Properties predicted by machine learning for materials that may not exist (not simulated directly)

According to ML-HSE06, GaMnP2 [P21/c] has a total magnetic moment per atom of 0.00 μB per atom.